At the ML-r2SCAN meta-GGA level, a-MgO–Al2O3–SiO2 (70.1 mol% MgO, 14.9 mol% Al2O3, 14.9 mol% SiO2) (remark: a learned potential made the glass) shows a form. energy of -2.9 eV per atom.
According to ML-r2SCAN+rVV10, H3O9S2Y (space group P21/c) has an electron band mass of 5 m₀.